Estimates for ideal, clean interfaces

formula & theory & remark & work of separation [J/m²] \\
\hline
Zr (0001) on a quartz-structured GeO$_2$ (0001) substrate & surrogate r2SCAN+rVV10 & this method failed a lab check: a work of adhesion's change between two substrates & 2.14 \\
cubic LaPb$_3$ (100) on top of cubic BaZrO$_3$ (100) & surrogate r2SCAN+rVV10 & this method failed a lab check: work of separation & 1.01 \\
rhombohedral RbDyO$_2$ (10$\bar{1}$4) on top of tetragonal AgTcO$_4$ (001) & surrogate r2SCAN+rVV10 & - & 0.81 \\
fluorite-type PrH$_2$ (110) on top of rhombohedral LaCuO$_3$ (10$\bar{1}$4) & surrogate r2SCAN+rVV10 & - & 4.48 \\
TaN (11$\bar{2}$0) (P$\bar{6}$m2) on top of cubic SrTl (110) & surrogate r2SCAN+rVV10 & - & 2.28 \\
cubic GaSb (110) on top of TiO$_2$ (101) (I4$_1$/amd) & surrogate r2SCAN+rVV10 & - & 0.28 \\
hexagonal CrSb (10$\bar{1}$0) on top of fcc Ag (111) & surrogate r2SCAN+rVV10 & - & 1.34 \\
fcc Th (111) on top of bcc Li (111) & surrogate r2SCAN+rVV10 & - & 1.22 \\
Sr(001) on Mo2N(101) (anti-anatase structure) & surrogate r2SCAN+rVV10 & this method has passed no lab check, and failed one on pairs that react & 2.37 \\
marcasite-type NiSb$_2$ (010) on top of hexagonal Ni$_3$N (11$\bar{2}$1) & surrogate r2SCAN+rVV10 & - & 2.06 \\
P63/mmc Hf3Al3C5(0001) on Pa-3 CuS2(110) & surrogate r2SCAN+rVV10 & - & 2.63 \\
orthorhombic AlInN$_2$ (100) [wurtzite (11-20)] on top of tetragonal AlGaAs$_2$ (112) [zincblende (110)] & surrogate r2SCAN+rVV10 & - & 1.52 \\
L12 Ni$_3$Si (110) on top of chalcopyrite CuAlTe$_2$ (110) & surrogate r2SCAN+rVV10 & this method failed a lab check: work of separation & 2.48 \\
tetragonal Ti$_2$N (110) on top of AlB2-type YbSi$_2$ (11$\bar{2}$0) & surrogate r2SCAN+rVV10 & - & 3.26 \\
rhombohedral PdCoO$_2$ (01$\bar{1}$2) on top of cubic Cs$_2$TeCl$_6$ (110) & surrogate r2SCAN+rVV10 & this method failed a lab check: work of separation & 0.42 \\
In (101) on an AlF$_3$ (10$\bar{1}$0) substrate & surrogate r2SCAN+rVV10 & this method failed a lab check: a work of adhesion's change between two substrates & 0.2 \\